Surrogate-model predictions

ML-HSE06 predicts that a single Br atom replacing O with Lu occupying one Hf site as its nearest neighbour in monoclinic HfO2 has an energy lowering upon pairing, Br_O(+3) + Lu_Hf(+1) → Br_O–Lu_Hf(+4) of 0.78 eV.